Estimates, from a fitted model

Columns: ML-estimated band gap [eV]; ML-estimated static relative permittivity; ML-estimated electronic dielectric constant; ML-estimated thermal conductivity [W/(m K)]
NaCe2NbO6 | 2.38 24 4.17 2.0
Cs3Al3Sn7S20 | 2.74 11 4.86 0.78
Cr2Te0.08W0.92O6 | 2.11 16 5.6 9
InP0.933N0.067 | 1.11 13 9.6 18
GaO3 | 4.12 8 3.23 6.2
Sr3Sc2Ca2S2O5 (I4/mmm, No. 139) | 3.19 15 4.36 8
AlBiTeBr4 | 1.80 11 5.1 0.46
RbSnBr2Cl | 2.44 19 3.84 0.48
Sr3TbRhS6 | 1.62 13 6.2 1.0
Ca0.7Sn0.3Se | 1.86 26 8.1 1.2
Na1.8Tl0.2Gd2Sb2S9 (C2/m, No. 12) | 1.73 21 6.7 0.9
Na3HgBiS4 | 1.94 19 6.0 0.56
RbBe2V3O10 | 2.73 9 3.42 2.1
NaInSnTe4 | 1.14 12 7.5 0.74
Ba2CaSeO6 | 3.79 14 3.72 3.0
KSi2N3 | 5.27 9 3.91 18
BaYAgS3 (C2/m, No. 12) | 2.59 14 5.8 1.1
Cs2Nd2Pt3O10 | 1.74 14 5.2 2.5
AgCdAs | 0.16 25 18.8 1.2
NiC2S2N1.7As0.3 | 2.35 6.9 4.70 4.0
Ho2NiO4 | 3.29 20 4.34 3.0
cesium tetrabromopalladate(II) | 1.95 4.7 2.77 0.79
CsScSe2 (R-3m, No. 166) | 2.39 14 5.8 1.4
ScTe3Al | 1.06 14 8.2 1.4
LiAgO | 2.23 9 4.58 2.9
CdSe9 | 1.80 14 8.8 0.75
Rb3SiTe3 (P21/c) | 2.43 7.6 4.55 0.62
Al0.51In0.49N | 2.90 10 5.0 28
Rb2ZnSe2 | 3.39 7.8 3.81 1.0
Rb4Cu3Bi9S17 | 0.66 42 10.0 0.59
KBa2Nb3O10 | 3.28 54 4.34 1.8
Na2MnSnH13 | 3.32 7.6 3.25 1.5